Estimates, from a fitted model

For each compound: ML-estimated conduction-band effective mass [m₀]; ML-estimated enthalpy of formation ΔH_f [eV per atom]; ML-estimated band gap [eV]; ML-estimated ε_0
Cd1.45In1.067Yb0.033Sn0.45O4 | 0.198 -1.70 3.0 15.5
Cd3N2 | 0.0484 0.25 0.41 18.9
Br6INaYb2 | 9.1 -1.95 3.0 7.1
As0.02Sb0.98In | 0.0144 -0.16 0.17 16.9
FeInO4Zn | 2.58 -1.82 2.2 13.1
KBaI3 | 0.54 -1.92 4.8 7.4
In0.2Ga0.8Sb | 0.0264 -0.19 0.54 16.2
scandium bromide | 3.85 -1.99 4.0 7.3
BiFS | 0.406 -1.30 1.7 63
Cd9Mg3P9Sm | 0.163 -0.49 1.2 20.8
Cd1.392Zn0.058In1.1Sn0.45O4 | 0.196 -1.69 2.9 14.7
bismuth selenochloride | 0.382 -0.67 1.5 37.4
FZn | 0.458 -1.87 3.2 10.6
dipotassium diselenide | 0.472 -1.10 1.7 6.5
BrSbTe | 0.266 -0.33 1.4 51
Cd0.2875Mg0.8625In1.7Sn0.15O4 | 0.263 -2.15 3.7 11.3